Estimates, from a fitted model

ML-estimated band gap [electron-volts]:
Ag1.6Na0.4SnSe3, 1.14
GaGd3S6, 2.77
Bi4Br0.3Cl3O4F0.7, 3.20
Co0.76Sc1.24O3, 2.26
NdCrWO6, 2.20
InCl0.2Br0.8, 2.03
Ba2InPO6, 3.97
Ce0.9Pr0.1N, 1.03
Cs1.81Ag0.19K2B10O17, 4.53
Fe0.1924Ni0.2886Co2.514O4 [Fd-3m, no. 227], 1.28
Ca0.97Ga0.03O, 6.78
V3FeW2O13, 1.44
Ba0.3Ca0.7Li2SnS4, 2.89
Rb2CaCr2SeO11, 2.39
HfZr2O6, 5.15
Rb0.01K0.99MnSb, 0.86
Fe2GeSe4, 0.58
RbPbIBr2, 2.37
GeC [P6_3mc, no. 186], 2.80
CsSb0.96Si0.04S6, 2.26
EuMg2H7Pd0.85Zn0.15, 1.68
GaAgCrI7, 1.56
Sr2Ru2S3O2 [P2_1/c, no. 14], 0.44
TlAg3Se2 [I4_1/amd, no. 141], 0.79